Surrogate-model predictions

monoclinic hafnium oxide (space group P2$_1$/c), (K$_\text{Hf}$–Li$_\text{Hf}$) defect complex | ML-DFT-HSE06 (remark: shallow levels aren't counted) | (4-/2-) defect level above the top of the valence band 2.19 eV
IGZO (InGaZnO$_4$) (space group P2/m), (La$_\text{In}$–Re$_\text{In}$) defect complex, alloy with ordered site occupancy | ML-DFT-HSE06 (remark: shallow levels aren't counted) | (0/1+) defect level above the top of the valence band 2.91 eV
indium oxide (In$_2$O$_3$) (space group Ia$\bar{3}$), nickel hopping between interstitial positions, bixbyite, q=0 | estimated DFT-HSE06 | migration barrier 0.99 eV
AlAs (space group F-43m), Si migration by the interstitial mechanism, zinc-blende, charge +4 | ML-estimated DFT-r2SCAN | migration barrier 1.92 eV
ZnTe (space group F-43m), Si on Zn's site next to interstitial Zn | ML-predicted DFT-HSE06 | pairing energy (> 0 is attractive) for (Si$_\text{Zn}$–Zn$_\text{i}$) (q = +2) from Si$_\text{Zn}$ (q = 0) + Zn$_\text{i}$ (q = +2) 0.92 eV
molybdenite (molybdenum disulfide) (space group P6$_3$/mmc), (Sn$_\text{Mo}$–Ti$_\text{Mo}$) defect complex | ML-predicted DFT-HSE06 (remark: shallow levels aren't counted) | (2-/1-) defect level above the top of the valence band 0.48 eV
diamond cubic Si (space group Fd-3m), Ge on Si's site next to interstitial vanadium (V, which isn't a vacancy) | surrogate DFT-HSE06 (remark: shallow levels aren't counted) | (1+/2+) defect level above the top of the valence band 0.38 eV
gallium arsenide (GaAs), (K$_\text{Ga}$–Cl$_\text{i}$) defect complex | surrogate DFT-HSE06 (remark: shallow levels aren't counted) | (1-/0) defect level above the top of the valence band 0.31 eV
cuprite (cuprous oxide), complex of an arsenic-on-oxygen substitution and a vanadium interstitial defect | ML-predicted DFT-HSE06 | pairing energy (> 0 is attractive) for neutral pair from neutral constituents 1.95 eV
4H-silicon carbide, (Mg$_\text{Si}$–Sb$_\text{C}$) defect complex | estimated DFT-HSE06 (remark: shallow levels aren't counted) | (0/1+) defect level below the bottom of the conduction band 2.3 eV
rhombohedral lanthanum aluminate, (Cl$_\text{O}$–Cu$_\text{La}$) defect complex | ML-DFT-HSE06 | pairing energy (> 0 is attractive) for (Cl$_\text{O}$–Cu$_\text{La}$) (q = 0) from Cl$_\text{O}$ (q = +1) + Cu$_\text{La}$ (q = -1) 1.31 eV
argutite (germanium dioxide), (Ag$_\text{Ge}$–Mo$_\text{Ge}$) defect complex | estimated DFT-HSE06 | pairing energy (> 0 is attractive) for (Ag$_\text{Ge}$–Mo$_\text{Ge}$) (q = +1) from Ag$_\text{Ge}$ (q = -1) + Mo$_\text{Ge}$ (q = +2) 1.41 eV
gallium nitride (GaN), (Si$_\text{Ga}$–Ti$_\text{Ga}$) defect complex | ML-predicted DFT-HSE06 | pairing energy (> 0 is attractive) for neutral pair from neutral constituents 0.08 eV
2H-tungsten diselenide, (Ba$_\text{W}$–Ta$_\text{W}$) defect complex | estimated DFT-HSE06 | pairing energy (> 0 is attractive) for neutral pair from neutral constituents 0.87 eV
beta-gallium oxide (space group C2/m), complex of a carbon interstitial defect and a vanadium interstitial defect | ML-DFT-HSE06 | pairing energy (> 0 is attractive) for neutral pair from neutral constituents 1.11 eV
bixbyite yttrium oxide, (Fe$_\text{Y}$–Cl$_\text{i}$) defect complex | ML-predicted DFT-HSE06 | pairing energy (> 0 is attractive) for (Fe$_\text{Y}$–Cl$_\text{i}$) (q = +1) from Fe$_\text{Y}$ (q = 0) + Cl$_\text{i}$ (q = +1) 0.8 eV
ZrSiO4 (space group I41/amd), C on Zr's site next to W on Si's site | estimated DFT-HSE06 (remark: shallow levels aren't counted) | (1+/2+) defect level above the top of the valence band 3.48 eV
rutile SnO2 (space group P42/mnm), Ag on Sn's site next to Ta on Sn's site | estimated DFT-HSE06 | pairing energy (> 0 is attractive) for (Ag$_\text{Sn}$–Ta$_\text{Sn}$) (q = 0) from Ag$_\text{Sn}$ (q = -1) + Ta$_\text{Sn}$ (q = +1) 0.99 eV
carbon (C) (space group Fd$\bar{3}$m), (B$_\text{C}$–H$_\text{i}$) defect complex | ML-predicted DFT-HSE06 | pairing energy (> 0 is attractive) for (B$_\text{C}$–H$_\text{i}$) (q = -1) from B$_\text{C}$ (q = -1) + H$_\text{i}$ (q = 0) -0.21 eV
alpha-quartz silica, (V$_\text{O}$–H$_\text{i}$) defect complex | ML-predicted DFT-HSE06 | pairing energy (> 0 is attractive) for (V$_\text{O}$–H$_\text{i}$) (q = +1) from V$_\text{O}$ (q = 0) + H$_\text{i}$ (q = +1) 0.99 eV
ordered Hf$_{0.5}$Zr$_{0.5}$O$_2$ (space group Pc), (Lu$_\text{Zr}$–Re$_\text{Zr}$) defect complex, alloy with ordered site occupancy | surrogate DFT-HSE06 (remark: shallow levels aren't counted) | (5-/4-) defect level below the bottom of the conduction band 0.03 eV
gallium antimonide (GaSb), (Ga$_\text{Sb}$–Se$_\text{Sb}$) defect complex | estimated DFT-HSE06 | pairing energy (> 0 is attractive) for (Ga$_\text{Sb}$–Se$_\text{Sb}$) (q = -1) from Ga$_\text{Sb}$ (q = -2) + Se$_\text{Sb}$ (q = +1) 0.48 eV
θ-Al2O3 (space group C2/m), P on Al's site next to Zn on Al's site | estimated DFT-HSE06 | pairing energy (> 0 is attractive) for (P$_\text{Al}$–Zn$_\text{Al}$) (q = +2) from P$_\text{Al}$ (q = +2) + Zn$_\text{Al}$ (q = 0) 0.3 eV
cubic boron arsenide, (Ga$_\text{B}$–V$_\text{As}$) defect complex | ML-estimated DFT-HSE06 | pairing energy (> 0 is attractive) for (Ga$_\text{B}$–V$_\text{As}$) (q = 0) from Ga$_\text{B}$ (q = 0) + V$_\text{As}$ (q = 0) 1.65 eV